Estimated by a model fitted to DFT

We ran ML-r2SCAN+rVV10 on LaPd3 (111) grown on AuZn (100) and found that its ideal work of separation (W_sep) is 2.69 J/m².
When Ti3InN (110) grown on Ti8C5 (0001) is calculated with ML-r2SCAN+rVV10, the ideal work of separation (W_sep) is 4.26 J/m².